Machine-learning estimates, not calculations

Calculations on Pm-3m Sc3InN(110) on Fm-3m ZrN(100) with ML-estimated r²SCAN+rVV10 yield a work of separation of 1.77 J/m². Calculations on TaC(100) deposited on Ni2B(101) with ML-estimated r²SCAN+rVV10 yield a work of separation of 3.78 J/m². Calculations on hexagonal La(0001) deposited on Ag(111) with ML-estimated r²SCAN+rVV10 yield a work of separation of 2.06 J/m². With ML-estimated r²SCAN+rVV10, we obtain for MoSi2(001) deposited on Na2O(111) (remark: this method failed a lab check: work of separation) a work of separation of 0.72 J/m². With ML-estimated r²SCAN+rVV10, we obtain for hexagonal CdS(0001)B deposited on KLaTe2(0001) a work of separation of 0.68 J/m². With ML-estimated r²SCAN+rVV10, we obtain for ZrMo2(100) deposited on YSb(100) a work of separation of 2.15 J/m². Calculations on the interface between AgMg(110) and sinoite-structured Si2N2O(110) with ML-estimated r²SCAN+rVV10 (remark: this method failed its lab check) yield a work of separation of 1.9 J/m². With ML-estimated r²SCAN+rVV10, we obtain for MnBi(10-10) deposited on Ca3SiO(110) (remark: this method failed a lab check: work of separation) a work of separation of 1.08 J/m². With ML-estimated r²SCAN+rVV10, we obtain for the interface between Sr(111) and FeSi-structured RhSi(001) (remark: this method has passed no lab check, and failed one on pairs that react) a work of separation of 1.97 J/m². Calculations on CoSi(110) deposited on NdRhO3(100) with ML-estimated r²SCAN+rVV10 (remark: this method failed a lab check: work of separation) yield a work of separation of 2.82 J/m². With ML-estimated r²SCAN+rVV10, we obtain for BiOF(001) deposited on AlInAs2(001) [zincblende (100)] a work of separation of 0.44 J/m². With ML-estimated r²SCAN+rVV10, we obtain for YCo5(10-10) deposited on Pb(111) a work of separation of 2.56 J/m². With ML-estimated r²SCAN+rVV10, we obtain for P21/m NbSe3(001) on Fm-3m Li2Se(110) (remark: this method failed a lab check: work of separation) a work of separation of 0.37 J/m². With ML-estimated r²SCAN+rVV10, we obtain for Cmcm AgCuS(010) on I-42d MgGeP2(001) a work of separation of 1.4 J/m². Calculations on GaSb(100) deposited on HfPdSn(100) with ML-estimated r²SCAN+rVV10 yield a work of separation of 2.57 J/m². With ML-estimated r²SCAN+rVV10, we obtain for SrSn(010) deposited on Pd4S(100) a work of separation of 2.26 J/m². Calculations on Ni3Si(110) deposited on PdCoO2(01-12) with ML-estimated r²SCAN+rVV10 yield a work of separation of 2.8 J/m². Calculations on ZrRh3(110) deposited on Pd3Sn(110) with ML-estimated r²SCAN+rVV10 yield a work of separation of 4.73 J/m². With ML-estimated r²SCAN+rVV10, we obtain for Ti5Se4(110) deposited on TiS2(0001) (remark: this method failed a lab check: work of separation) a work of separation of 0.94 J/m². With ML-estimated r²SCAN+rVV10, we obtain for Pm-3m PrB6(111) on Im-3m W(111) a work of separation of 3.24 J/m². Calculations on ZrS3(001) deposited on BaAl2O4(0001) with ML-estimated r²SCAN+rVV10 yield a work of separation of 0.39 J/m². Calculations on P4/mmm MnIr(112) on Pm-3m TlCl(100) with ML-estimated r²SCAN+rVV10 (remark: this method failed a lab check: work of separation) yield a work of separation of 0.83 J/m². Calculations on the interface between Re(0001) and rock salt-structured NaCl(110) with ML-estimated r²SCAN+rVV10 (remark: this method failed a lab check: a work of adhesion's change between two substrates) yield a work of separation of 0.54 J/m². Calculations on P63/mmc Co(10-11) on P4/mmm FeNi(101) with ML-estimated r²SCAN+rVV10 yield a work of separation of 5.16 J/m². With ML-estimated r²SCAN+rVV10, we obtain for Pm-3m ScPd3(100) on P-6m2 ZrTe(10-10) a work of separation of 1.86 J/m². With ML-estimated r²SCAN+rVV10, we obtain for Pnma NiSi(011) on I-42d AgAlS2(101) (remark: this method failed a lab check: work of separation) a work of separation of 1.45 J/m². With ML-estimated r²SCAN+rVV10, we obtain for Ni2Ge(001) deposited on CuGaS2(101) (remark: this method failed a lab check: work of separation) a work of separation of 1.86 J/m². With ML-estimated r²SCAN+rVV10, we obtain for SrNbO3(010) deposited on Ca(110) a work of separation of 1.79 J/m². Calculations on Imm2 Cu2SnTe3(010) on Pnma LaLuO3(001) with ML-estimated r²SCAN+rVV10 (remark: this method failed a lab check: work of separation) yield a work of separation of 1.04 J/m². Calculations on Ni3N(0001) deposited on MoB2(10-14) with ML-estimated r²SCAN+rVV10 yield a work of separation of 4.2 J/m². Calculations on Ta2N(11-2-1) deposited on PdTe(10-10) with ML-estimated r²SCAN+rVV10 yield a work of separation of 2.27 J/m². Calculations on VP(10-10) deposited on TiO(20-1) with ML-estimated r²SCAN+rVV10 yield a work of separation of 2.18 J/m².